Learned estimates of DFT results for real and hypothetical materials (not calculations)

ML-r2SCAN+rVV10 run on In₂Se₄Sn in I4/mmm, no. 139 finished: mean sound speed = 2.06 km/s